ML-r2SCAN+rVV10 gives the (101) surface of Ag2CuI3 (space group Cmc2_1) a surface energy of 0.21 J/m2.
ML-r2SCAN meta-GGA predicts that the (0001) surface of LiCrTi2TaC2O3 (space group R3m) has a surface energy of 0.86 J/m2.